{"compound": "TiN(001) on Al-ended AlB2(0001) (aluminium diboride structure)", "method": "ML-r2SCAN+rVV10", "remark": "this method failed a lab check", "W_sep [J/m^2]": 1.56}
{"compound": "Sn (100)–Ti2N (101) (anti-rutile structure) interface", "method": "ML-r2SCAN+rVV10", "remark": "this method failed a lab check", "W_sep [J/m^2]": 2.40}
{"compound": "Sb (0001)–B-terminated Ta2B (001) (CuAl2 structure) interface", "method": "ML-r2SCAN+rVV10", "remark": "this method failed a lab check", "W_sep [J/m^2]": 1.40}
{"compound": "In (101)–N-terminated MoN (11−20) (δ-MoN structure) interface", "method": "ML-r2SCAN+rVV10", "remark": "this method failed a lab check", "W_sep [J/m^2]": 0.84}
{"compound": "Ti (0001)–BiOCl (001) (matlockite structure) interface", "method": "ML-r2SCAN+rVV10", "remark": "this method failed a lab check", "W_sep [J/m^2]": 2.05}
{"compound": "Ta (110)–LiYF4 (112) (scheelite structure) interface", "method": "ML-r2SCAN+rVV10", "remark": "this method failed a lab check", "W_sep [J/m^2]": 0.77}
{"compound": "Cr (110)–Y2Si2O7 (110) (thortveitite structure) interface", "method": "ML-r2SCAN+rVV10", "remark": "this method failed a lab check", "W_sep [J/m^2]": 1.44}
{"compound": "Rh (001)–N-terminated TaN (0001) (tungsten carbide structure) interface", "method": "ML-r2SCAN+rVV10", "remark": "this method failed a lab check", "W_sep [J/m^2]": 4.02}